## VO4 (Cm)
ML-DFT-HSE06 results
estimated band gap Eg: 2.59 eV